Rough figures, taken from calculations and perturbed at random

approximate HSE06 run on silicon, complex of substitutional Te and substitutional Pt finished: (0/+) thermodynamic transition level above the valence band edge = 0.68 eV
approximate HSE06 run on wurtzite AlN (P63mc), C on N's site next to Hf on Al's site finished: binding energy of the complex (positive if bound) for neutral pair from neutral constituents = 4.16 eV
approximate HSE06 run on alpha-Al2O3 (R-3c), N on O's site next to N on O's site finished: (+/2+) thermodynamic transition level above the valence band edge = 2.2 eV
approximate HSE06 run on α-quartz silicon dioxide (P3221, #154), complex of a vacant O site and a substitutional As impurity at the Si site (remark: the host may rearrange around As_Si–v_O(+2); As_Si–v_O(+2) may not be converged; the host may rearrange around As_Si–v_O(+1)) finished: (+/2+) thermodynamic transition level above the valence band edge = 0.81 eV
approximate HSE06 run on monoclinic hafnium dioxide, complex of a substitutional Ta impurity at the Hf site and a substitutional N impurity at the O site finished: binding energy of the complex (positive if bound) for (N_O–Ta_Hf) (q = -2) from N_O (q = -1) + Ta_Hf (q = -1) = -0.3 eV
approximate HSE06 run on 4H-SiC (P63mc), Be on Si's site next to interstitial F (remark: Be_Si–F_i can rearrange into a lower defect) finished: (3-/-) thermodynamic transition level above the valence band edge = 2.56 eV
approximate HSE06 run on gallium(III) nitride, complex of a substitutional P impurity at the N site and a substitutional Fe impurity at the Ga site finished: (-/0) thermodynamic transition level above the valence band edge = 2.78 eV
approximate HSE06 run on quartz-type germanium oxide, substitutional Y impurity at the Ge site (remark: Y_Ge can rearrange into a lower defect; the host may rearrange around Y_Ge(+1)) finished: (0/+) thermodynamic transition level below the conduction band edge = 4.07 eV